formula	method	remark	result
Sr0.5Ca0.5TiO3/LaAl0.5Sc0.5O3 on LSAT(001)	an ML model of a dielectric-dependent hybrid with spin–orbit coupling	this method failed a lab check	barrier height for electrons going from Sr$_{0.5}$Ca$_{0.5}$TiO$_3$ to LaAl$_{0.5}$Sc$_{0.5}$O$_3$ 2.6 eV
interface of β-Al$_{0.5}$In$_{0.5}$GaO$_3$ with β-AlIn$_{0.5}$Ga$_{0.5}$O$_3$ on a (−201) β-Al$_{0.5}$In$_{0.5}$GaO$_3$ substrate	an ML model of a dielectric-dependent hybrid with spin–orbit coupling	this method failed a lab check	barrier height for electrons going from β-Al$_{0.5}$In$_{0.5}$GaO$_3$ to β-AlIn$_{0.5}$Ga$_{0.5}$O$_3$ 0.2 eV
interface of NaNbO$_3$ with PbHfO$_3$ on a (001) NdScO$_3$ substrate	an ML model of a dielectric-dependent hybrid with spin–orbit coupling	this method failed a lab check	barrier height for electrons going from NaNbO$_3$ to PbHfO$_3$ 0.8 eV
interface of AgNbO$_3$ with SrHfO$_3$ on a (001) SrTiO$_3$ substrate	an ML model of a dielectric-dependent hybrid with spin–orbit coupling	this method failed a lab check	barrier height for electrons going from AgNbO$_3$ to SrHfO$_3$ 2.9 eV
SrHf0.25Ge0.75O3/KTa0.5Nb0.5O3 on SrHf0.25Ge0.75O3(001)	an ML model of a dielectric-dependent hybrid with spin–orbit coupling	this method failed a lab check	barrier height for electrons going from SrHf$_{0.25}$Ge$_{0.75}$O$_3$ to KTa$_{0.5}$Nb$_{0.5}$O$_3$ -1.4 eV
Ca0.5Pb0.5Zr0.75Sn0.25O3/KTa0.5Nb0.5O3 on SrTiO3(001)	an ML model of a dielectric-dependent hybrid with spin–orbit coupling	this method failed a lab check	barrier height for electrons going from Ca$_{0.5}$Pb$_{0.5}$Zr$_{0.75}$Sn$_{0.25}$O$_3$ to KTa$_{0.5}$Nb$_{0.5}$O$_3$ -2.2 eV
Sr0.5Pb0.5TiO3/BiScO3 on SrZr0.75Sn0.25O3(001)	an ML model of a dielectric-dependent hybrid with spin–orbit coupling	this method failed a lab check	barrier height for electrons going from Sr$_{0.5}$Pb$_{0.5}$TiO$_3$ to BiScO$_3$ 0.7 eV
KNbO3/KTa0.25Nb0.75O3 on CaSnO3(001)	an ML model of a dielectric-dependent hybrid with spin–orbit coupling	this method failed a lab check	barrier height for electrons going from KNbO$_3$ to KTa$_{0.25}$Nb$_{0.75}$O$_3$ 0.1 eV
interface of β-Ga$_2$O$_3$ with β-AlIn$_{0.25}$Ga$_{0.75}$O$_3$ on a (−201) β-Al$_{1.5}$In$_{0.5}$O$_3$ substrate	an ML model of a dielectric-dependent hybrid with spin–orbit coupling	this method failed a lab check	barrier height for electrons going from β-Ga$_2$O$_3$ to β-AlIn$_{0.25}$Ga$_{0.75}$O$_3$ 0.7 eV
β-Al1.25In0.5Ga0.25O3/β-In0.25Ga1.75O3 on β-AlIn0.25Ga0.75O3(010)	an ML model of a dielectric-dependent hybrid with spin–orbit coupling	this method failed a lab check	barrier height for electrons going from β-Al$_{1.25}$In$_{0.5}$Ga$_{0.25}$O$_3$ to β-In$_{0.25}$Ga$_{1.75}$O$_3$ -0.6 eV
LaScO3/Ca0.5Pb0.5HfO3 on PbSnO3(001)	an ML model of a dielectric-dependent hybrid with spin–orbit coupling	this method failed a lab check	barrier height for electrons going from LaScO$_3$ to Ca$_{0.5}$Pb$_{0.5}$HfO$_3$ -0.8 eV
interface of PbTiO$_3$ with K$_{0.5}$Ag$_{0.5}$NbO$_3$ on a (001) PrScO$_3$ substrate	an ML model of a dielectric-dependent hybrid with spin–orbit coupling	this method failed a lab check	barrier height for electrons going from PbTiO$_3$ to K$_{0.5}$Ag$_{0.5}$NbO$_3$ -0.3 eV
interface of Ba$_{0.5}$Sr$_{0.5}$Hf$_{0.25}$Sn$_{0.75}$O$_3$ with YScO$_3$ on a (001) KTaO$_3$ substrate	an ML model of a dielectric-dependent hybrid with spin–orbit coupling	this method failed a lab check	barrier height for electrons going from Ba$_{0.5}$Sr$_{0.5}$Hf$_{0.25}$Sn$_{0.75}$O$_3$ to YScO$_3$ 2.1 eV
interface of β-Al$_{0.25}$Ga$_{1.75}$O$_3$ with β-Ga$_2$O$_3$ on a (010) β-AlGaO$_3$ substrate	an ML model of a dielectric-dependent hybrid with spin–orbit coupling	this method failed a lab check	barrier height for electrons going from β-Al$_{0.25}$Ga$_{1.75}$O$_3$ to β-Ga$_2$O$_3$ -0.3 eV
interface of PbZr$_{0.75}$Sn$_{0.25}$O$_3$ with PbZrO$_3$ on a (001) KTa$_{0.25}$Sb$_{0.75}$O$_3$ substrate	an ML model of a dielectric-dependent hybrid with spin–orbit coupling	this method failed a lab check	barrier height for electrons going from PbZr$_{0.75}$Sn$_{0.25}$O$_3$ to PbZrO$_3$ 0.2 eV
LaAl0.75Sc0.25O3/Ba0.5Sr0.5TiO3 on SrZr0.75Sn0.25O3(001)	an ML model of a dielectric-dependent hybrid with spin–orbit coupling	this method failed a lab check	barrier height for electrons going from LaAl$_{0.75}$Sc$_{0.25}$O$_3$ to Ba$_{0.5}$Sr$_{0.5}$TiO$_3$ -2.3 eV
interface of K$_{0.5}$Ag$_{0.5}$NbO$_3$ with LaAl$_{0.75}$Y$_{0.25}$O$_3$ on a (001) LaAlO$_3$ substrate	an ML model of a dielectric-dependent hybrid with spin–orbit coupling	this method failed a lab check	barrier height for electrons going from K$_{0.5}$Ag$_{0.5}$NbO$_3$ to LaAl$_{0.75}$Y$_{0.25}$O$_3$ 3.1 eV
KTa0.5Sb0.5O3/YScO3 on Sr0.5Pb0.5HfO3(001)	an ML model of a dielectric-dependent hybrid with spin–orbit coupling	this method failed a lab check	barrier height for electrons going from KTa$_{0.5}$Sb$_{0.5}$O$_3$ to YScO$_3$ 2.0 eV
β-Ga2O3/β-Al1.5Ga0.5O3 on β-Al0.75Ga1.25O3(−201)	an ML model of a dielectric-dependent hybrid with spin–orbit coupling	this method failed a lab check	barrier height for electrons going from β-Ga$_2$O$_3$ to β-Al$_{1.5}$Ga$_{0.5}$O$_3$ 1.3 eV
interface of SrZrO$_3$ with Sr$_{0.5}$Pb$_{0.5}$HfO$_3$ on a (001) PbHfO$_3$ substrate	an ML model of a dielectric-dependent hybrid with spin–orbit coupling	this method failed a lab check	barrier height for electrons going from SrZrO$_3$ to Sr$_{0.5}$Pb$_{0.5}$HfO$_3$ -0.4 eV
YScO3/AgNbO3 on PbTiO3(001)	an ML model of a dielectric-dependent hybrid with spin–orbit coupling	this method failed a lab check	barrier height for electrons going from YScO$_3$ to AgNbO$_3$ -3.6 eV
β-Al0.75In0.25GaO3/β-Al0.75Ga1.25O3 on β-AlIn0.5Ga0.5O3(010)	an ML model of a dielectric-dependent hybrid with spin–orbit coupling	this method failed a lab check	barrier height for electrons going from β-Al$_{0.75}$In$_{0.25}$GaO$_3$ to β-Al$_{0.75}$Ga$_{1.25}$O$_3$ 0.2 eV
interface of PbZr$_{0.25}$Ge$_{0.75}$O$_3$ with CaZrO$_3$ on a (001) LaInO$_3$ substrate	an ML model of a dielectric-dependent hybrid with spin–orbit coupling	this method failed a lab check	barrier height for electrons going from PbZr$_{0.25}$Ge$_{0.75}$O$_3$ to CaZrO$_3$ 2.0 eV
interface of BaTiO$_3$ with CaZrO$_3$ on a (001) LSAT substrate	an ML model of a dielectric-dependent hybrid with spin–orbit coupling	this method failed a lab check	barrier height for electrons going from BaTiO$_3$ to CaZrO$_3$ 2.3 eV